Be4PaN4 (I4_1/amd) / ML-r2SCAN / formation energy from the elements -1.24 eV per atom
Ti4CoZn3 (P4/mmm) / ML-r2SCAN / formation energy from the elements -0.26 eV per atom
TiNiRhSn (P-3) / ML-r2SCAN / formation energy from the elements -0.54 eV per atom
Mg16Se13O3 (P6_3/mmc) / ML-r2SCAN / formation energy from the elements -1.69 eV per atom